Machine-learning estimates, not calculations

surrogate r²SCAN+rVV10 predicts that P-6m2 WN(10-10) on P3221 SiO2(10-10) (remark: this method failed a lab check: work of separation) has a work of separation W_sep of 1.36 J/m2.

surrogate r²SCAN+rVV10 gives hexagonal TiSe(10-10) on cubic TiN(100) a work of separation W_sep of 0.7 J/m2.